1. Y0.6Ge0.4O1.24N0.31 on top of ML WSe2: ML-r2SCAN with hybrid band edges (remark: a learned potential made the glass; this method failed a lab check) conduction band offset (Y0.6Ge0.4O1.24N0.31 minus WSe2) 1.69 eV
2. LaN0.14O1.29 on top of Si3Ge: ML-r2SCAN with hybrid band edges (remark: a learned potential made the glass; this method failed a lab check) conduction band offset (La1O1.29N0.14 minus Si3Ge) 1.51 eV